Estimated by a model fitted to DFT

With ML-hybrid DFT (HSE06), we obtain for the $\mathrm{Ag_{Hf}}$–$\mathrm{C_{O}}$ center in monoclinic HfO$_2$ (remark: shallow levels aren't counted) a transition level above valence band (+4/+3) of 1.25 eV. With ML-predicted hybrid DFT (HSE06), we obtain for the $\mathrm{S_{O}}$–$\mathrm{Zn_{Al}}$ center in alpha-Al$_2$O$_3$ in R$\bar{3}$c (remark: shallow levels aren't counted) a transition level above valence band (+5/+3) of 0.23 eV.